Machine-learning estimates, not calculations

argutite (GeO2), Ag_Ge-Al_Ge pair by ML-predicted DFT-HSE06 => binding energy (positive if they attract) (Ag_Ge(-1) + Al_Ge(-1) → Ag_Ge–Al_Ge(-2)) -0.05 eV